Machine-learning estimates, not calculations

Task: estimate the ML-HSE06 result for the nearest-neighbour pair of substitutional N on the O site and interstitial Cu in polar orthorhombic HfO2.
Answer: energy lowering upon pairing, N_O(-1) + Cu_i(-3) + e⁻ → N_O–Cu_i(-5) 0.06 eV

Task: estimate the ML-estimated r2SCAN result for the interstitial Sb atom in charge state -1 in Si [Fd-3m] (diamond-cubic).
Answer: migration barrier 0.85 eV

Q: What does ML-estimated HSE06 give for Cu on Si's site next to interstitial Na in low quartz (SiO2) (remark: shallow levels aren't counted)?
A: The transition level above valence band (-1/-2) is 4.5 eV.

Q: What does ML-estimated HSE06 give for the Hf_In-P_O complex in cubic In2O3 (remark: shallow levels aren't counted)?
A: The ε(+2/0) − E_V is 1.76 eV.

Q: What does ML-HSE06 give for gallium at a carbon site paired with gallium substituting for carbon in 4H-SiC (remark: shallow levels aren't counted)?
A: The position of the -1/-2 level above the VBM is 2.17 eV.

Q: What does ML-estimated HSE06 give for a B_Y substitution next to a Si atom occupying an Y site in bixbyite Y2O3 (remark: shallow levels aren't counted)?
A: The E(-1/-2) − E_VBM is 5.11 eV.

Q: What does estimated HSE06 give for the As_O-Sn_Al pair in θ-Al2O3 [C2/m]?
A: The fixed-charge binding energy for As_O(-1) + Sn_Al(-1) → As_O–Sn_Al(-2) is 0.33 eV.

Q: What does ML-HSE06 give for C at an interstitial site adjacent to one Al atom in place of a host Ga atom in beta-Ga2O3 [C2/m]?
A: The binding energy (positive if they attract) (Al_Ga(0) + C_i(+2) → Al_Ga–C_i(+2)) is 0.07 eV.

Q: What does surrogate HSE06 give for rhenium replacing a gallium atom beside a Mo_Ga substitution in wurtzite GaN?
A: The defect-pair binding energy for Mo_Ga(+1) + Re_Ga(+2) → Mo_Ga–Re_Ga(+3) is -0.64 eV.

Task: estimate the surrogate HSE06 result for the H interstitial with a single Be interstitial as its nearest neighbour in hexagonal La2O3 (remark: shallow levels aren't counted).
Answer: +3/+1 thermodynamic level (from VBM) 2.92 eV

Task: estimate the estimated HSE06 result for one Ni atom in place of a host Sn atom as a nearest neighbour of F at a site normally held by O in rutile SnO2 (remark: shallow levels aren't counted).
Answer: transition level above valence band (+1/0) 0.72 eV

Task: estimate the estimated r2SCAN result for mobile interstitial C in charge state -2 in ZrSiO4 (zircon-type).
Answer: migration barrier 1.28 eV

Q: What does estimated HSE06 give for substitutional Li on the W sublattice next to interstitial N in bulk 2H-WSe2?
A: The pair binding energy for a Fermi level at the conduction band's bottom is 1.43 eV.

Q: What does estimated HSE06 give for Sr occupying one Ga site next to substitutional As on the Ga site in ZB GaAs (remark: shallow levels aren't counted)?
A: The ε(+1/0) − E_V is 0.82 eV.

Task: estimate the ML-HSE06 result for a complex of a C_N substitution and Sn substituting for B in h-BN [P63/mmc].
Answer: energy lowering upon pairing, C_N(-1) + Sn_B(+1) → C_N–Sn_B(0) 2.27 eV

Task: estimate the ML-HSE06 result for an As atom occupying a Ga site next to the Zn vacancy in crystalline InGaZnO4, with Ga and Zn ordered in rows (remark: shallow levels aren't counted).
Answer: +1/0 charge-state transition energy above the VBM 0.57 eV

Task: estimate the ML-predicted HSE06 result for the first-neighbour pair formed by a single Mn interstitial and the Cl_O substitutional defect in baddeleyite (ZrO2).
Answer: binding energy (positive if they attract) (Cl_O(-1) + Mn_i(-1) → Cl_O–Mn_i(-2)) 0.41 eV

Task: estimate the ML-predicted HSE06 result for Al occupying one Si site as a nearest neighbour of Fe at a site normally held by Hf in hafnon, HfSiO4.
Answer: binding energy, neutral complex from neutral partners 0.86 eV

Q: What does ML-HSE06 give for interstitial Fe with an extra Mn atom between lattice sites as its nearest neighbour in zinc-blende BAs (remark: shallow levels aren't counted)?
A: The transition level for +1/0 relative to the VBM is 1.26 eV.

Q: What does ML-estimated r2SCAN give for Na_Ga bound to a nearest-neighbour Ga vacancy, q = +1 in zinc-blende GaSb?
A: The long-range migration barrier is 1.64 eV.